Task: estimate the ML model of an independent-particle absorption spectrum (r2SCAN, shifted to HSE06's gap) result for CaSn₂O₅ in No. 55.
Answer: double refraction for 589 nm light 0.039

Q: What does ML-r2SCAN+U give for Ba₂TaMoO₆ in No. 225?
A: The transverse elastic wave velocity vt is 3.59 km s⁻¹.